Approximate values: calculated results with some random noise added.

The approximate r2SCAN minimum energy found with respect to the nearest pair for charge -1 and defect–defect distance 3.74 Å for a complex of carbon at the nitrogen position and scandium at the gallium position in wurtzite GaN (P63mc, hexagonal) is -0.4 eV.
Approximate r2SCAN minimum energy found with respect to the nearest pair for charge +1 and defect–defect distance 3.74 Å for a complex of sulfur at the nitrogen position and scandium at the gallium position in alpha-GaN: about 0.0 eV.
The predicted minimum energy found with respect to the nearest pair for charge -1 and defect–defect distance 3.74 Å for Ca on Ga's site next to P on N's site in wurtzite GaN (P63mc) (remark: Ca_Ga–P_N can rearrange into a lower defect), using approximate r2SCAN, is -0.73 eV.
At the approximate r2SCAN level, the minimum energy found with respect to the nearest pair for charge +1 and defect–defect distance 4.52 Å for P on Si's site next to a vacancy of Si in diamond cubic Si (Fd-3m) is about 0.79 eV.
Property: minimum energy found with respect to the nearest pair for charge 0 and defect–defect distance 4.52 Å; system: a complex of cadmium at the gallium position and oxygen at the phosphorus position in 3C-GaP; approximate r2SCAN value: about 0.79 eV.
The value we adopt for the approximate r2SCAN minimum energy found with respect to the nearest pair for charge 0 and defect–defect distance 5.45 Å of a vacancy of Si next to a vacancy of Si in diamond cubic Si (Fd-3m) is about 1.99 eV.
What does approximate r2SCAN give for the minimum energy found with respect to the nearest pair for charge +2 and defect–defect distance 3.76 Å of F on O's site next to P on Si's site in Si2N2O (Cmc21)? about -0.6 eV.
If you need the minimum energy found with respect to the nearest pair for charge -1 and defect–defect distance 3.79 Å for a complex of aluminum at the gallium position and nitrogen at the oxygen position in ZnGaInO4 (P2/m, monoclinic, an ordered alloy), approximate r2SCAN gives -0.20 eV.
System: a complex of fluorine at the oxygen position and silicon at the gallium position in beta-Ga2O3; functional: approximate r2SCAN; minimum energy found with respect to the nearest pair for charge +2 and defect–defect distance 4.49 Å: -0.25 eV.
The approximate r2SCAN number for the minimum energy found with respect to the nearest pair for charge -1 and defect–defect distance 3.96 Å of a complex of fluorine at the oxygen position and strontium at the zirconium position in monoclinic ZrO2 is about 0.42 eV.
The approximate r2SCAN value of the minimum energy found with respect to the nearest pair for charge -2 and defect–defect distance 4.37 Å for Be on Al's site next to Ca on Al's site in wurtzite AlN (P63mc) is -0.04 eV.
The approximate r2SCAN result for the minimum energy found with respect to the nearest pair for charge +1 and defect–defect distance 4.01 Å of Bi on Ge's site next to C on Ge's site in diamond-cubic Ge (Fd-3m) is about 0.2 eV.
If approximate r2SCAN is used for a complex of nitrogen at the oxygen position and silicon at the scandium position in bixbyite Sc2O3, the resulting minimum energy found with respect to the nearest pair for charge 0 and defect–defect distance 3.68 Å is 0.56 eV.
At the approximate r2SCAN level, the minimum energy found with respect to the nearest pair for charge +4 and defect–defect distance 4.99 Å for a complex of the oxygen vacancy and the oxygen vacancy in monoclinic HfO2 is 0.06 eV.
Our approximate r2SCAN estimate of the minimum energy found with respect to the nearest pair for charge -1 and defect–defect distance 4.37 Å for a complex of germanium at the aluminum position and lithium at the aluminum position in wurtzite AlN is about 0.51 eV.
Property: minimum energy found with respect to the nearest pair for charge -2 and defect–defect distance 4.7 Å; system: a complex of sulfur at the arsenic position and the gallium vacancy in cubic GaAs; approximate r2SCAN value: about 0.4 eV.
